# ML estimates for materials that may not exist

ML-r2SCAN with HSE06's shift run on a-(SiO2)0.55(ZrO2)0.32(ZnO)0.13 (remark: a learned potential made the glass; this method failed a lab check) finished: estimated Tauc optical gap = 5.7 eV
ML-r2SCAN with HSE06's shift run on amorphous Al46Sb11Se43 (remark: a learned potential made the glass; this method failed a lab check) finished: estimated Tauc optical gap = 1.8 eV
ML-r2SCAN with HSE06's shift run on amorphous Zr56Hf30La14 oxide (remark: a learned potential made the glass; this method failed a lab check) finished: estimated Tauc optical gap = 5.2 eV
ML-r2SCAN with HSE06's shift run on amorphous Ge7Se59Te34 (remark: a learned potential made the glass; this method failed a lab check) finished: estimated Tauc optical gap = 0.9 eV
ML-r2SCAN with HSE06's shift run on a-(La2O3)0.37(HfO2)0.562(SiO2)0.068 (remark: a learned potential made the glass; this method failed a lab check) finished: estimated Tauc optical gap = 5.4 eV
ML-r2SCAN with HSE06's shift run on a-HfO2–SiO2 (90 mol% HfO2, 10 mol% SiO2) (remark: a learned potential made the glass; this method failed a lab check) finished: estimated Tauc optical gap = 5.6 eV
ML-r2SCAN with HSE06's shift run on amorphous Si23Sb24Te53 (remark: a learned potential made the glass; this method failed a lab check) finished: estimated Tauc optical gap = 0.9 eV
ML-r2SCAN with HSE06's shift run on a-(TiO2)0.667(Al2O3)0.333 (remark: a learned potential made the glass; this method failed a lab check) finished: estimated Tauc optical gap = 4.2 eV